Learned estimates of DFT results for possibly hypothetical materials (not simulated directly).

| crystal | method | unrelaxed interfacial cleavage energy [J m-2] |
|---|---|---|
| WSi2N4 monolayer/As(0001) interface | ML-r²SCAN+rVV10 | 0.27 |
| BiOBr monolayer/WSi2(110) interface | ML-r²SCAN+rVV10 | 0.51 |
| ZrSe2 monolayer/Co(10-10) interface | ML-r²SCAN+rVV10 | 1.30 |
| PdSe2 monolayer/ZrSiSe interface | ML-r²SCAN+rVV10 | 0.27 |
| BiOBr monolayer/Sn(100) interface | ML-r²SCAN+rVV10 | 0.28 |
| MoSSe monolayer (Se side down)/ZrSiS interface | ML-r²SCAN+rVV10 | 0.30 |
| ZrNCl monolayer/WSi2(110) interface | ML-r²SCAN+rVV10 | 0.38 |
| arsenene monolayer/W(111) interface | ML-r²SCAN+rVV10 | 4.85 |
| SnO monolayer/Pd(110) interface | ML-r²SCAN+rVV10 | 2.58 |
| monolayer Bi2Te3 on Td-MoTe2 | ML-r²SCAN+rVV10 | 0.25 |
| WSi2N4 monolayer/TaN(100) interface | ML-r²SCAN+rVV10 | 0.76 |
| antimonene monolayer/Hf(10-10) interface | ML-r²SCAN+rVV10 | 4.50 |
| WSi2N4 monolayer/TiSe2 interface | ML-r²SCAN+rVV10 | 0.29 |
| monolayer α-In2Se3 (tetrahedral In down) on AuAl2(111) | ML-r²SCAN+rVV10 | 0.49 |
| GeSe monolayer/TiC(100) interface | ML-r²SCAN+rVV10 | 0.90 |